Surrogate-model predictions for known or invented materials:

ML-r²SCAN run on indium tantalum oxide (InTa3O9) [P21] finished: conduction-band effective mass = 1.02 m_e
ML-r²SCAN+U run on KCoPO4·H2O [Pc] finished: conduction-band effective mass = 35 m_e
ML-r²SCAN run on TlCd(BrO2)3 [R3] finished: conduction-band effective mass = 1.49 m_e
ML-r²SCAN+U run on KCa8Cu7F32 [Cmmm] finished: conduction-band effective mass = 21.7 m_e
ML-r²SCAN+rVV10 run on LaB2AlSe6 [C2/c] finished: conduction-band effective mass = 0.92 m_e
ML-r²SCAN+rVV10 run on Al2Zn3InB3S12 [I-4] finished: conduction-band effective mass = 0.55 m_e
ML-r²SCAN run on Cu3NbSe2S2 [Cmm2] finished: conduction-band effective mass = 1.14 m_e
ML-r²SCAN+U run on HgFe3O(PO4)3 [P21/m] finished: conduction-band effective mass = 5.7 m_e
ML-r²SCAN+rVV10 run on SnCl4·2H2O [Pbcn] finished: conduction-band effective mass = 0.68 m_e
ML-r²SCAN run on Rb3NaLi4Zn4Se8 [P1] finished: conduction-band effective mass = 0.257 m_e
ML-r²SCAN+rVV10 run on potassium aluminum nickel arsenide (K2Al3NiAs23) [C2/m] finished: conduction-band effective mass = 0.65 m_e
ML-r²SCAN+rVV10 run on cesium silver phosphide (Cs5AgP2) [P63/mmc] finished: conduction-band effective mass = 0.36 m_e